Approximate values from a learned model for possibly hypothetical materials (not first-principles results)

## Sc3Ti on amorphous ZrO2
ML-r²SCAN results
remark: a learned potential made the glass; this method failed a lab check
effective work function: 3.60 eV

## CsGdMnTe3 [#2]
ML-r2SCAN+rVV10 results
estimated band gap: 1.63 eV

## silver hexafluorotantalate(21-34) [#148], from the bulk band edges
ML-HSE06 results
ionization potential: 8.81 eV

## YAg/AlGaN2(000-1) stack
ML-r²SCAN results
interface energy: 0.11 J/m²

## Na4Y3BiS8(10-11) [#166]
ML-r2SCAN+rVV10 results
surface energy: 0.75 J/m²

## bilayer AgBiP2Se6
ML-r2SCAN+rVV10 results
remark: this method failed a lab check
work of separation: 0.262 J/m²

## S45As28Ge27 glass
ML-r2SCAN with HSE06's shift results
remark: a learned potential made the glass; this method failed a lab check
estimated Tauc gap: 1.46 eV

## ML WS2 contacted by Ag(100)
ML-r2SCAN+rVV10 results
unrelaxed work of separation: 0.68 J/m²

## Zn3Lu2O6(0 0 1) [#139]
ML-GGA-PBEsol results
ionization potential: 5.58 eV

## a-ZrO2 with an AlIr overlayer, interfacial oxygen 2 nm⁻²
ML-r²SCAN results
remark: a learned potential made the glass
unrelaxed work of separation: 3.73 J/m²

## P63/mmc MoTe2(0001) on P-4m2 AlInAs2(100) [zincblende (110)]
ML-r2SCAN+rVV10 with HSE06 band edges results
valence offset (film less substrate): 0.11 eV

## SrPt(AsO4)2 [#15]
ML-r²SCAN results
electronic permittivity: 3.88

## Si4Sn15W2O15(10-10) [#183]
ML-GGA-PBEsol results
surface energy: 0.55 J/m²

## Be3Al3Si4N11 [#14], lithium at the beryllium position, in the growth that favours it most
ML-r2SCAN with HSE06 band edges results
remark: further charges may be stable
formation energy with Fermi level in mid gap: 0.51 eV

## platinum(IV) pyrophosphate [#14]
ML-r²SCAN results
static dielectric constant: 6.6

## gallium mononitride [#186], silicon at the gallium position
ML-HSE06 results
remark: further charges may be stable
transition level above valence band (0/-1): 3.62 eV